Rough figures, taken from calculations and perturbed at random

Calculations on the beryllium-lithium pair (Be_Ga–Li_Ga) in beta-gallia [C2/m] with approximate HSE06 yield a binding energy for n-type limit, E_F = E_c (positive if bound) of -0.73 eV.